Read every value below as a machine-learned estimate of what the stated method would give, not as a calculation or measurement. Some random noise has been added.

For the solute segregation energy (energy with the dopant at its preferred interface site less that with it in the semiconductor) for the platinum interstitial at an interface site in the HfH2/Si (001) stack (remark: an idealized interface), the ML-estimated r2SCAN value is about -1.9 eV.
For a gold atom occupying an indium lattice site complexed with a bromine atom occupying an oxygen lattice site in bixbyite indium(III) oxide (Ia3̄, no. 206), the binding energy (positive if they attract) (between neutral defects) expected from ML-estimated HSE06 is about 2.22 eV.
We report the ML-estimated r2SCAN relaxed work of separation (cost per unit area of detaching the film, with the impurity on the more favourable face) for W (110) on LaAlO3 (10-14) (rhombohedral perovskite structure) with 9.9e14 atoms/cm² of hydrogen between them (remark: not checked against measurements) as 0.8 J/m².
For the carbon-on-Si substitution at the junction of CaGe (CrB type) and Si (110) (remark: an idealized interface), ML-estimated r2SCAN gives the interface segregation energy (lowest-energy interface site minus semiconductor bulk site) as about -0.51 eV.
For reference, the ML-estimated r2SCAN best-site segregation energy for a single molybdenum interstitial at the Pd3P/SiGe (001) interface (remark: an idealized interface) is -2.9 eV.
Next is interstitial vanadium at the Si (111) face beneath a layer of RhSn2 (remark: an idealized interface), where ML-estimated r2SCAN puts the best-site segregation energy at -1.8 eV.
The ML-estimated HSE06 data give the binding energy (positive if they attract) (between neutral defects) for a complex of a La-on-Ge substitution and a P-on-Si substitution (La_Ge–P_Si) in zinc-blende SiGe (F-43m, ordered arrangement of the alloy atoms) as about 2.3 eV.
The ML-estimated HSE06 functional places the binding energy of the complex (positive means attraction) for neutral pair from neutral constituents for a niobium interstitial defect adjacent to indium on a lattice site (Nb_i–In_Si) in elemental silicon at 1.5 eV.
Note that the ML-estimated r²SCAN+rVV10 relaxed work of separation for Rh (001) on HfO2 (-111) (baddeleyite structure) with carbon at 1.00 monolayer coverage where the two meet (remark: this method failed a lab check: a work of adhesion's change between two substrates) is 0.4 J/m².
In the case of a vacancy with three N on neighbouring lattice sites in Si, the total neutral-cluster binding energy from ML-estimated HSE06 is about 7.14 eV.
Modelling Pt (001) deposited over aluminum impurities at 6.1e14 cm⁻² on O-terminated PdCoO2 (0001) (delafossite structure) (remark: this method has passed no lab check, and failed one on pairs that react) with ML-estimated r²SCAN+rVV10, one finds that the relaxed work of adhesion is about 4.5 J/m².
For reference, the ML-estimated r2SCAN energy of segregation (dopant at the optimal interface site minus dopant in the semiconductor) for the S_i defect located at the Si (111)/Hf5Ge3 boundary (remark: an idealized interface) is -3.3 eV.
Using ML-estimated r2SCAN, we find that the work of separation for the Rh (111)/Si3N4 (0001) (α-silicon nitride structure) junction incorporating nitrogen at a dose of 5.8e14 cm^-2 (remark: not checked against measurements) is 2.1 J/m².
The ML-estimated r2SCAN number for the interface segregation energy of arsenic on a host lattice site at the buried interface of Ni3Ge-covered SiGe (001) (remark: an idealized interface) is -0.7 eV.
